Estimates from a network trained on simulations

Calculations on tetragonal ZrIn₂I₅Cl (#107) with ML-HSE06 yield a predicted band-gap energy of 2.06 eV.
With ML-r2SCAN with HSE06 band edges, we obtain for a substitutional Cl impurity at the O site in monoclinic Nb₂CaO₆ (#15) (remark: further charges may be stable) an acceptor level (0/−1) above E_v of 4.22 eV.
With ML-r2SCAN+U, we obtain for AuInO2F2 (P2/m) a shear modulus μ of 32.0 GPa.
Calculations on cubic SnNa₂H₆ (#225) with ML-HSE06 with spin-orbit coupling yield a predicted band-gap energy of 2.10 eV.
Calculations on orthorhombic Ag₅MgSc₆ (#71) with ML-r2SCAN yield an intraband plasma frequency of 3.74 eV.
With ML-r2SCAN, we obtain for hexagonal ZnCrAs (#189) (remark: without LO-TO splitting) a highest Γ-point phonon frequency of 249 1/cm.
Calculations on orthorhombic Fr₂GeBr₅F (#20) with ML-r2SCAN+rVV10 yield an electron band mass of 0.59 m0.
With ML-r2SCAN+rVV10, we obtain for C2/c Ta2O5(100) on P6/mmm TiB2(10-11) (remark: this method failed a lab check) a work of separation of 1.82 J/m².
Calculations on YHfZn9Fe6O18 (P2/m) with ML-r2SCAN yield a plasma energy ħω_p (r2SCAN) of 1.23 eV.
Calculations on the interface of GaP with GaAs, strained to GaAs (001) with ML-HSE06 with spin–orbit coupling (remark: this method failed a lab check) yield a valence-band offset (GaP minus GaAs) of -0.28 eV.
Calculations on Cu(100) (Fm-3m) on TaRuSb(100) (F-43m) with ML-r2SCAN+rVV10 (remark: this method failed a lab check) yield a work of separation of 2.78 J/m².
With ML-r2SCAN+rVV10, we obtain for orthorhombic ThLiRbTe₃ (#63) an electron band mass of 0.82 m0.
With ML-r2SCAN, we obtain for tetragonal CdMgGe₂P₄ (#82) an ε(0) of 11.8.
Calculations on amorphous calcium-silicon-boron (9 at.% Ca, 83 at.% Si and 8 at.% B) with ML-r2SCAN (remark: a learned potential made the glass) yield a formation energy per atom of 0.15 eV/atom.
Calculations on In0.1875Al0.1875Ga0.625N/InN on GaN(0001) with ML-HSE06 with spin–orbit coupling (remark: this method failed a lab check) yield a conduction-band offset (InN minus In₀.₁₈₇₅Al₀.₁₈₇₅Ga₀.₆₂₅N) of -1.08 eV.
Calculations on orthorhombic Al₂Ca₃P₄ (#58) (300 K) with ML-r2SCAN yield a κ_lat without phonon-isotope scattering of 4.8 W/m·K.
With ML-r2SCAN, we obtain for ThPd5Au2 (I4/mmm) an intraband plasma frequency of 3.70 eV.
With ML-r2SCAN, we obtain for trigonal CdSbAsO₆ (#163) a high-frequency dielectric constant of 3.82.
With ML-r2SCAN+rVV10, we obtain for orthorhombic Ba₄TeSe₂S(011) surface (#74) (from the bulk band edges) an ionization potential (IP) of 4.75 eV.
Calculations on the interface of Ga₀.₈₁₂₅In₀.₁₈₇₅As with AlSb₀.₂₅As₀.₇₅, strained to In₀.₂₅Al₀.₇₅As (001) with ML-HSE06 with spin–orbit coupling (remark: this method failed a lab check) yield a conduction-band offset (AlAs₀.₇₅Sb₀.₂₅ minus In₀.₁₈₇₅Ga₀.₈₁₂₅As) of 0.51 eV.
Calculations on In0.6875Ga0.3125As0.8125Sb0.1875/AlSb on InAs(001) with ML-HSE06 with spin–orbit coupling (remark: this method failed a lab check) yield a conduction-band offset (AlSb minus In₀.₆₈₇₅Ga₀.₃₁₂₅As₀.₈₁₂₅Sb₀.₁₈₇₅) of 1.28 eV.
With ML-r2SCAN, we obtain for RaMg3Ti4O12 (Pm) a high-frequency dielectric constant of 4.96.
Calculations on the (0001) surface of Y3MnAlTe7 (P63) (from the bulk band edges) with ML-r2SCAN yield an ionization potential (IP) of 5.36 eV.
Calculations on Sc₀.₇Ge₀.₃O₁.₆₅/GaN with ML-r2SCAN with hybrid band edges (remark: a learned potential made the glass; this method failed a lab check) yield a conduction-band offset ΔE_c (Sc₀.₇Ge₀.₃O₁.₆₅ relative to GaN) of 1.74 eV.
Calculations on the interface of GaP₀.₈₁₂₅As₀.₁₈₇₅ with InP, strained to AlAs₀.₈₁₂₅P₀.₁₈₇₅ (001) with ML-HSE06 with spin–orbit coupling (remark: this method failed a lab check) yield a conduction-band offset (InP minus GaAs₀.₁₈₇₅P₀.₈₁₂₅) of -0.27 eV.
With ML-r2SCAN, we obtain for NaIn(CO3)2 (R-3) a formation energy from the elements of -1.74 eV/atom.
With ML-r2SCAN, we obtain for trigonal Nb₄AlP₆RhS₂ (#156) an intraband plasma frequency of 2.17 eV.
Calculations on the CdS(0001)–ScGa interface with ML-r2SCAN with HSE06 band edges (remark: this method failed a lab check) yield an n-type barrier height of -0.42 eV.
With ML-r2SCAN, we obtain for orthorhombic Sc₂B (#47) a predicted band-gap energy of 0.00 eV.
Calculations on Rh(001) in contact with CaTiO₃(001) with ML-r2SCAN+rVV10 (remark: this method failed a lab check) yield a work of separation of 1.52 J/m².
With ML-HSE06, we obtain for monoclinic LaScB₂O₆ (#4) a high-frequency dielectric constant of 3.35.
With ML-r2SCAN, we obtain for a neutral O vacancy in monoclinic Sc₂Mg₂O₅ (#8) (in the oxygen-rich limit) an E_f of 6.84 eV.